Properties predicted by machine learning for possibly hypothetical materials:

ML-HSE06 + spin-orbit coupling run on In0.1875Al0.6875Ga0.125N–In0.25Al0.75N heterointerface grown on GaN(0001) (remark: this method failed a lab check) finished: electron barrier from the first layer into the second = -0.16 eV
ML-r2SCAN with HSE06 band edges run on TaPd3 on β-Ga2O3(010) (remark: this method failed a lab check) finished: electron barrier = 0.48 eV
ML-r²SCAN run on SmRh3Si2 (P6/mmm) finished: bulk modulus = 190 GPa
an ML model of a dielectric-dependent hybrid + spin-orbit coupling run on Ba0.5Pb0.5SnO3–YInO3 heterointerface grown on PbSnO3(001) (remark: this method failed a lab check) finished: hole barrier from the first layer into the second = -0.08 eV
ML-r2SCAN+U run on CeFeW3O12 (P-1, No. 2) finished: energy of formation = -2.42 eV/atom
ML-r2SCAN with HSE06's shift run on amorphous Si5Te59S36 (remark: a learned potential made the glass; this method failed a lab check) finished: estimated Tauc gap = 0.65 eV
ML-HSE06 run on non-crystalline Si0.84Mg0.12Y0.04O1.86 (remark: a learned potential made the glass) finished: estimated gap with tail states = 5.83 eV
ML-r2SCAN+rVV10 run on non-crystalline Ga0.96H0.04 (mass density 3.221 g cm⁻³) (remark: a learned potential made the glass) finished: Young's modulus = 152 GPa
ML-r2SCAN+rVV10 run on monolayer MoSSe (Se side down) on HfSiS finished: unrelaxed work of separation = 0.30 J/m²
ML-RPBE run on (112)-oriented CoRhP surface (Pnma, No. 62) finished: adsorption energy of H by RPBE = -0.48 eV
ML-r2SCAN with HSE06 band edges run on CaRh2O4 (P2_1/c, No. 14), Ca_Rh, under the most favorable growth conditions for the defect (remark: further charges may be stable) finished: formation energy with Fermi level in mid gap = 0.91 eV
ML-r2SCAN+rVV10 run on TcIn (P4/nmm, No. 129) finished: estimated band gap = 0.00 eV
ML-r²SCAN run on Zr4CuAl (I422), (110) surface finished: work function = 3.54 eV
ML-HSE06 run on Y8Sc23TcO48 (P2) finished: estimated band gap = 2.56 eV
ML-r2SCAN with HSE06's shift run on non-crystalline AlBSiOxNy (Al:B:Si = 39:32:29, O:N = 95:5) (remark: a learned potential made the glass; this method failed a lab check) finished: estimated Tauc gap = 6.42 eV
ML-r²SCAN run on (0001)-oriented Nb6P7 surface (P-6m2, No. 187) finished: work function = 5.74 eV
ML-r2SCAN+rVV10 run on amorphous As17Si8Se75 (remark: a learned potential made the glass) finished: density = 4.07 g/cm³
ML-HSE06 on a learned potential's paths run on Ag3PS4 (I-42m), Ag migration by the vacancy mechanism, charge: 1, path: the easiest finished: migration barrier = 0.26 eV
ML-HSE06 + spin-orbit coupling run on Al0.125Ga0.875N/In0.125Al0.6875Ga0.1875N on ZnO(10−10) (remark: this method failed a lab check) finished: hole barrier from the first layer into the second = 0.22 eV
ML-HSE06 run on MgZn3TeS3 (P3m1, No. 156) finished: estimated band gap = 1.71 eV
ML-r²SCAN run on Ti2Pt (Pnma) finished: estimated band gap = 0.00 eV
ML-HSE06 run on AlGaGe6N10 (R-3c) finished: electronic permittivity = 5.26
ML-r2SCAN+D3 run on non-crystalline Si0.17Te0.23Se0.6 (remark: a learned potential made the glass) finished: formation energy = -0.15 eV/atom
ML-r2SCAN+rVV10 with HSE06 band edges run on YAgO2 (P-42_1m, No. 113), Va_O, under the most favorable growth conditions for the defect (remark: further charges may be stable) finished: formation energy with Fermi level in mid gap = 3.11 eV